Within ML-r2SCAN shifted to the HSE06 gap, Lu6AlMo4S9N8 (F-43m) is found to have a predicted absorption onset relative to the band gap of 0.200 eV.